Properties predicted by machine learning for materials that may not exist (not simulated directly).

## NaCrTe₂ [P3̄1c]
ML-r²SCAN results
net moment: 0.744 μB/atom

## Rb₄LiNb₅O₁₅ [Pm]
ML-r2SCANh results
net moment: 0.000 μB/atom